Rough figures, taken from calculations and perturbed at random

According to approximate HSE, the S_O–La_Hf complex in monoclinic hafnium oxide (space group P21/c) (remark: a level of La_Hf–S_O may be missing) has an Eb (isolated defects minus complex) for La_Hf[-] + S_O[0] -> (La_Hf-S_O)[-] of 0.39 eV.
According to approximate HSE, the Va_Zr–Ta_Hf complex in HZO (space group Pc) (chemically ordered alloy) (remark: some electrons of Ta_Hf–v_Zr(-7) may be the host's own; Ta_Hf–v_Zr(-7) may not be converged; Ta_Hf–v_Zr can rearrange into a lower defect; some electrons of Ta_Hf(-3) may be the host's own; v_Zr can rearrange into a lower defect) has an Eb (isolated defects minus complex) for Ta_Hf[3-] + Va_Zr[4-] -> (Ta_Hf-Va_Zr)[7-] of -0.99 eV.
According to approximate HSE, the Va_O–N_O complex in C-type yttrium oxide has an Eb (isolated defects minus complex) for neutral pair from neutral constituents of 1.98 eV.
At the approximate HSE level, the Te_Si–Al_Si complex in diamond cubic silicon shows an Eb (isolated defects minus complex) for neutral pair from neutral constituents of 2.37 eV.
According to approximate HSE, the Ca_Al–Ca_Al complex in wurtzite aluminum nitride has an Eb (isolated defects minus complex) for neutral pair from neutral constituents of -0.04 eV.
According to approximate HSE, the Va_Al–Hf_Al complex in alpha-alumina (remark: v_Al can rearrange into a lower defect) has an Eb (isolated defects minus complex) for Hf_Al[+] + Va_Al[2-] -> (Hf_Al-Va_Al)[-] of 1.83 eV.
At the approximate HSE level, In on Ga's site next to Zn on Ga's site in zinc-blende GaAs (space group F-43m) shows an Eb (isolated defects minus complex) for In_Ga[0] + Zn_Ga[-] -> (In_Ga-Zn_Ga)[-] of -0.35 eV.
At the approximate HSE level, the S_C–O_C complex in 4H-silicon carbide shows an Eb (isolated defects minus complex) for O_C[0] + S_C[+] -> (O_C-S_C)[+] of 1.54 eV.
At the approximate HSE level, the Va_N–P_Si complex in beta-silicon nitride (space group P63/m) (remark: P_Si–v_N can rearrange into a lower defect) shows an Eb (isolated defects minus complex) for Fermi level in the middle of the gap of 2.64 eV.
According to approximate HSE, the Y_Ge–P_Ge complex in α-quartz germanium dioxide (remark: the host may rearrange around P_Ge–Y_Ge(+2); Y_Ge can rearrange into a lower defect; the host may rearrange around Y_Ge(+1)) has an Eb (isolated defects minus complex) for P_Ge[+] + Y_Ge[+] -> (P_Ge-Y_Ge)[2+] of 0.18 eV.
At the approximate HSE level, the Nb_Zr–La_Zr complex in monoclinic zirconia (space group P21/c) (remark: the host may rearrange around La_Zr–Nb_Zr(+2); the host may rearrange around La_Zr(+2)) shows an Eb (isolated defects minus complex) for Fermi level at the host's own trapped hole's level of 0.11 eV.
At the approximate HSE level, C on Si's site next to Ge on Si's site in α-quartz SiO2 (space group P3221) shows an Eb (isolated defects minus complex) for C_Si[0] + Ge_Si[0] -> (C_Si-Ge_Si)[0] of 0 eV.
According to approximate HSE, the Li_i–S_O complex in beta-gallium oxide (space group C2/m) has an Eb (isolated defects minus complex) for neutral pair from neutral constituents of -0.28 eV.
According to approximate HSE, the Mg_B–Be_B complex in h-boron nitride (remark: Be_B–Mg_B(0) has rearranged away from the named sites) has an Eb (isolated defects minus complex) for neutral pair from neutral constituents of 1.17 eV.
At the approximate HSE level, the Va_N–Cd_Ga complex in wurtzite gallium nitride shows an Eb (isolated defects minus complex) for Cd_Ga[0] + Va_N[2+] -> (Cd_Ga-Va_N)[2+] of 1.75 eV.
According to approximate HSE, the Sn_Ga–Mg_Zn complex in IGZO (space group P2/m) (chemically ordered alloy) has an Eb (isolated defects minus complex) for Mg_Zn[0] + Sn_Ga[+] -> (Mg_Zn-Sn_Ga)[+] of -0.15 eV.
According to approximate HSE, the N_O–C_O complex in c-indium oxide (remark: the host may rearrange around C_O(+4)) has an Eb (isolated defects minus complex) for C_O[4+] + N_O[-] -> (C_O-N_O)[3+] of 3.97 eV.
At the approximate HSE level, Cl on O's site next to N on O's site in wurtzite ZnO (space group P63mc) shows an Eb (isolated defects minus complex) for Cl_O[+] + N_O[-] -> (Cl_O-N_O)[0] of 0.09 eV.
According to approximate HSE, Te on Sb's site next to a vacancy of Ga in zinc-blende GaSb (space group F-43m) has an Eb (isolated defects minus complex) for Te_Sb[+] + Va_Ga[2-] -> (Te_Sb-Va_Ga)[-] of 1.09 eV.
According to approximate HSE, the Va_O–Hf_Al complex in rhombohedral lanthanum aluminate (space group R-3c) has an Eb (isolated defects minus complex) for neutral pair from neutral constituents of 0.56 eV.
At the approximate HSE level, the O_i–Sb_Si complex in zinc-blende SiGe (chemically ordered alloy) shows an Eb (isolated defects minus complex) for Sb_Si[+] + O_i[0] -> (Sb_Si-O_i)[+] of 0.21 eV.
According to approximate HSE, N on O's site next to Ti on Hf's site in HfSiO4 (space group I41/amd) has an Eb (isolated defects minus complex) for Fermi level at the conduction band minimum of -0.86 eV.